Approximate values: calculated results with some random noise added.

Evaluating the bulk-to-interface segregation energy ΔE_seg (GaN bulk reference) for the AlN/GaN(0001) heterojunction with an interfacial Te_N defect (2.85×10¹⁴ per cm²) with approximate r2SCAN gives 0.1 eV.
Note that the approximate HSE06 bulk-to-interface segregation energy ΔE_seg (Si₀.₇₅Ge₀.₂₅ bulk reference) for Pb_Ge or Pb_Si at the Si₀.₇₅Ge₀.₂₅/Si(001) interface (1.69×10¹⁴ per cm²) (remark: the alloy is an ordered stand-in) is -0.01 eV.
For Sn in place of Si at the interface of GaP on Si(001) (0.84×10¹⁴ per cm²), we find the approximate r2SCAN dopant segregation energy (interface minus Si bulk) to be about -0.05 eV.
Density functional theory with approximate HSE06 puts the bulk-to-interface segregation energy ΔE_seg (GaN bulk reference) for the AlN/GaN(0001) heterojunction with an interfacial Te_N defect (2.85×10¹⁴ per cm²) at about 0.0 eV.
Going by approximate r2SCAN, the bulk-to-interface segregation energy ΔE_seg (Al₀.₂₅Ga₀.₇₅As bulk reference) for the Al₀.₂₅Ga₀.₇₅As/GaAs(001) heterojunction with an interfacial Te_As defect (1.56×10¹⁴ per cm²) should be 0.00 eV.
For a system consisting of the In₀.₂₅Ga₀.₇₅As/GaAs(001) heterojunction with an interfacial Sb_As defect (1.56×10¹⁴ per cm²), the approximate HSE06 bulk-to-interface segregation energy ΔE_seg (In₀.₂₅Ga₀.₇₅As bulk reference) is about 0.0 eV.
The approximate HSE06 bulk-to-interface segregation energy ΔE_seg (Si₀.₅Ge₀.₅ bulk reference) for Pb_Ge or Pb_Si at the Si₀.₅Ge₀.₅/Si(001) interface (1.69×10¹⁴ per cm²) (remark: the alloy is an ordered stand-in) is -0.05 eV.
The approximate r2SCAN bulk-to-interface segregation energy ΔE_seg (GaN bulk reference) for interstitial H at the In₀.₂₅Ga₀.₇₅N/GaN(0001) interface (0.95×10¹⁴ per cm²) is about -0.7 eV.
The approximate HSE06 number for the bulk-to-interface segregation energy ΔE_seg (In₀.₅Al₀.₅As bulk reference) of interfacial Sn occupying Al or In lattice sites in the In₀.₅Al₀.₅As/InP(001) heterostructure (1.43×10¹⁴ per cm²) is -0.1 eV.
The bulk-to-interface segregation energy ΔE_seg (GaN bulk reference) obtained with approximate r2SCAN for interfacial Sc occupying Ga or In lattice sites in the In₀.₂₅Ga₀.₇₅N/GaN(0001) heterostructure (0.95×10¹⁴ per cm²) (remark: a nearly equal site gives another shift) is about 0.0 eV.
Approximate r2SCAN predicts the bulk-to-interface segregation energy ΔE_seg (In₀.₅Al₀.₅As bulk reference) for Mn substituting for Al, Ga or In at the In₀.₅Al₀.₅As/In₀.₅Ga₀.₅As(001) interface (1.44×10¹⁴ per cm²) to be about -0.1 eV.
In this work, the bulk-to-interface segregation energy ΔE_seg (In₀.₅Ga₀.₅As bulk reference) for O in place of As or P at the interface of In0.5Ga0.5As on InP(001) (1.43×10¹⁴ per cm²) at the approximate r2SCAN level is about -0.3 eV.
